Estimates, from a fitted model

# ML-estimated lattice constant a [ångströms]; ML-estimated volume per atom [Å³]; ML-estimated bulk modulus B [GPa]
Mn4P2Ba [P42/mnm] = 7.17 17.05 71
Ni6Co6N [Fd-3m] = 8.03 10.81 211
YAgGe [P-62m] = 7.12 20.4 93
Rb2Mn3C12O18 [P6/mmm, no. 191] = 7.81 12.84 48.2
K0.5Rb0.5IO3 [R3m, no. 160] = 6.91 18.34 23.3
LuAlSi [P4/nmm, no. 129] = 4.182 18.65 93
AlTiP2O9 [P4/ncc, no. 130] = 8.82 13.15 33.5
MnNi2Yb [Fm-3m, no. 225] = 6.282 15.14 104
In0.2AgCu0.8Ni2 [I4/mmm, no. 139] = 3.479 13.08 143
Ni4Sb7.2Sn4.8 [Im-3, no. 204] = 9.42 22.9 82
YGePt [P63mc, no. 186] = 4.954 19.17 132
LuAs0.15P0.85O4 [I41/amd, no. 141] = 7.22 11.65 167
Sb12Os4Br [Im-3, no. 204] = 9.90 24.0 96
RbAs4Cl13 [I-4, no. 82] = 10.51 28.8 9.1
Pd2SC [P63/mmc] = 4.445 14.60 98
ZrC0.164N0.656 [Fm-3m, no. 225] = 5.998 13.17 216
HfRu6Si6 [P6/mmm, no. 191] = 6.050 13.60 226
N33Cl20 [I-4, no. 82] = 9.05 20.3 7.0
Ni6CuSb2 [P-62m, no. 189] = 5.212 12.76 156
NiV4S8 [F-43m] = 7.84 16.31 82
TiFeBi0.7Nd0.3PbO6 [P4mm, no. 99] = 3.816 12.81 102
Cs5As2Au [P63/mmc, no. 194] = 6.68 40.7 16.3
NdCuSbO [P4/nmm, no. 129] = 4.043 18.80 91
Na4Gd3Si3IO12 [P-43n, no. 218] = 9.41 14.99 85